Predictions of a model fitted to DFT.

ML-r2SCAN+rVV10 with HSE06 band edges gives the PdSe (001)/SrTiO3 (100) heterojunction a conduction band offset ΔEc (positive if lower in SrTiO3) of -0.82 eV.
ML-r2SCAN+rVV10 with HSE06 band edges predicts that the Te (10-10)/Cu2CdSiSe4 (010) heterojunction has a conduction band offset ΔEc (positive if lower in Cu2CdSiSe4) of -0.43 eV.
ML-r2SCAN+rVV10 with HSE06 band edges predicts that Cmc21 K2S3(110) on Pnnm InS(101) has a conduction band offset ΔEc (positive if lower in InS) of 0.62 eV.
ML-r2SCAN+rVV10 with HSE06 band edges predicts that Pnma Ca3AsN(100) on P21/m Bi2In4S9(001) has a conduction band offset ΔEc (positive if lower in Bi2In4S9) of 0.99 eV.
ML-r2SCAN+rVV10 with HSE06 band edges predicts that the GeF2 (101)/BaCu2Se2 (101) heterojunction has a conduction band offset ΔEc (positive if lower in BaCu2Se2) of 1.06 eV.
ML-r2SCAN+rVV10 with HSE06 band edges predicts that the Ag2O (110)/NaCl (110) heterojunction, fit 2 has a conduction band offset ΔEc (positive if lower in NaCl) of -3.01 eV.
ML-r2SCAN+rVV10 with HSE06 band edges predicts that I-42d ZnSiAs2(101) on Fd-3m Si(110) has a conduction band offset ΔEc (positive if lower in Si) of 0.56 eV.
ML-r2SCAN+rVV10 with HSE06 band edges gives the AgLaOS (001)/cubic CdS (110) heterojunction a conduction band offset ΔEc (positive if lower in CdS) of 1.25 eV.